Compound & Symmetry & Case & Functional & Remark & Result \\
\hline
Y3InO6 & R-3 & interstitial H & an ML model of the study of a defect (r²SCAN, against HSE06's band edges) & further charges may be stable & defect's formation energy in mid-gap, under the growth that favours it 0.9 eV \\
amorphous (La2O3)0.728(B2O3)0.214(ZrO2)0.058 & - & - & ML-r²SCAN+rVV10 & a learned potential made the glass & Young's modulus 77 GPa \\